Estimated by a model fitted to DFT

## Fm-3m PrH2(110) on R-3m Sb(0001)
estimated r2SCAN+rVV10 results
W_sep: 0.9 J m⁻²

## Pt(001) on Y-ended YB2(0001) (aluminium diboride structure)
estimated r2SCAN+rVV10 results
remark: this method has passed no lab check, and failed one on pairs that react
W_sep: 5.3 J m⁻²